(001) Dy2SiGeSbPt surface (space group Pnma) | ML-r²SCAN | E_vac − EF: 4.29 eV
MgSc2S4 (110) (Fd-3m) covered by HfSiO4 (110) (I41/amd) | ML-r2SCAN+rVV10 with HSE06 band edges | valence-band offset (HfSiO4 minus MgSc2S4): -2.79 eV